Estimates from a network trained on simulations for real and hypothetical materials (not simulated directly)

Calculations on ZnAg17SnAu13 (I-42m) with ML-r²SCAN yield a predicted band gap of 0.00 eV.
Calculations on Ti₃C₂(103) (No. 70) with ML-r²SCAN yield a work function of 3.76 eV.
Calculations on the β-In₀.₂₅Al₀.₇₅GaO₃–β-Ga₁.₅Al₀.₅O₃ heterointerface, pseudomorphic on β-Al₀.₂₅Ga₁.₇₅O₃(001) with an ML model of a dielectric-dependent hybrid + SOC (remark: this method failed a lab check) yield a hole barrier from the first layer into the second of -0.04 eV.
Calculations on monoclinic Ni₃Sn₄(001) deposited on monoclinic B₄C(010) with ML-r²SCAN+rVV10 (remark: this method failed a lab check) yield a work of separation of 2.94 J/m².
With ML-HSE06, we obtain for K₄SeS (No. 52) a formation energy of -1.15 eV/atom.
Calculations on an amorphous SiO₂/HfO₂ gate stack with 75% C–25% Yb oxide dipole layer with ML-r²SCAN (remark: a learned potential made the glass; this method failed a lab check; the HfO2 is largely crystalline) yield a threshold shift of -0.409 V.
With ML-r²SCAN, we obtain for Al₈BC₅(0001) (No. 166) a surface energy of 1.10 J/m2.
With ML-r²SCAN+rVV10, we obtain for InSb₄IrRu₇Pt₇(001) (No. 129) a work function of 4.47 eV.
Calculations on PdZn₃Ag₁₂ (No. 123) with ML-r²SCAN yield a plasma frequency of 7.52 eV.
Calculations on InP/In0.3125Al0.6875As0.5Sb0.5 on InP(001) with ML-HSE06 + SOC (remark: this method failed a lab check) yield an electron barrier from the first layer into the second of 0.70 eV.
With ML-r²SCAN, quasi-harmonic to first order, we obtain for Ag₂Sc₂MgY₂Ca (No. 99) a mean linear thermal expansion at 300 K by r2SCAN of 13.3 10⁻⁶/K.
Calculations on a dilute Ni solute in Au (P4132) with ML-r²SCAN yield a heat of solution from its element of 0.51 eV.
With ML-r²SCAN+D3, we obtain for a-Ga–Si–Se–S (17 at.% Ga, 12 at.% Si, 27 at.% Se and 44 at.% S) (remark: a learned potential made the glass) a formation energy of -0.45 eV/atom.
Calculations on a-In₀.₄₉Ge₀.₄₆P₀.₀₅Ox with ML-r²SCAN+rVV10 (remark: a learned potential made the glass) yield a density of 5.50 g/cm³.
Calculations on TiN (titanium mononitride) (No. 63) with ML-r²SCAN yield a bulk modulus of 286 GPa.
With ML-r²SCAN, we obtain for ZrB₂/InP(110) an interface energy of 1.48 J/m².
With ML-r²SCAN+rVV10, from the Fermi surface, we obtain for Ba2La2Sb2O (I4/mmm) a mean plasma frequency of 2.33 eV.
With ML-r²SCAN+U, we obtain for Mn₄MgO₅(001) (No. 87) an ionization energy of 4.10 eV.
Calculations on the (11-2) surface of Ag7Sn5 (C2/m) with ML-r²SCAN+rVV10 yield a surface energy of 0.73 J/m2.
With ML-r²SCAN+rVV10, we obtain for Sr(111) bonded to TaC(001) (rock salt structure) (remark: this method failed a lab check) a work of separation of 1.44 J/m².
With ML-HSE06, we obtain for Ag_Sc in Al₇ScN₈ (No. 8) (remark: further charges may be stable) a transition level above valence band (0/-1) of 1.99 eV.
Calculations on amorphous N56Yb44 oxide with ML-r²SCAN+rVV10 (remark: a learned potential made the glass) yield a density of 5.58 g/cm³.
With ML-r²SCAN+U, we obtain for Ti₃MgLi₂O₈ (No. 212) a mean electron effective mass of 1.83 m_e.
Calculations on TiTl₂AgBr₆ (No. 2) with ML-r²SCAN+U+rVV10 yield a hole mass of 3.2 m_e.
With ML-r²SCAN, we obtain for Cu₃Ca₂Ge₂(101̄) (No. 12) a surface energy of 0.88 J/m2.
With ML-HSE06, we obtain for C8H14O10 (P21/c) a static dielectric constant of 4.17.
Calculations on As₂Se₂O (No. 36) with ML-r²SCAN+rVV10 yield a shear modulus of 13.8 GPa.
With ML-r²SCAN+rVV10, we obtain for amorphous In96Hf4 oxide (remark: a learned potential made the glass) a formation energy of -1.87 eV/atom.
With ML-r²SCAN on a learned potential's paths, we obtain for Rh migration by the interstitial mechanism in Rh (P63/mmc) (path: the easiest) a migration barrier of 0.44 eV.
With ML-r²SCAN with HSE06 band edges, we obtain for Nb_Ca in TaInCa₂O₆ (No. 12) (remark: further charges may be stable) a transition level above valence band (0/-1) of 4.81 eV.
With an ML model of a dielectric-dependent hybrid + SOC, we obtain for the KSbO₃–NaTaO₃ heterointerface, pseudomorphic on K₀.₅Ag₀.₅Ta₀.₇₅Sb₀.₂₅O₃(001) (remark: this method failed a lab check) an electron barrier from the first layer into the second of 2.95 eV.
Calculations on YLa₂Se₃ (No. 164) with ML-r²SCAN+rVV10 yield a shear modulus of 34.5 GPa.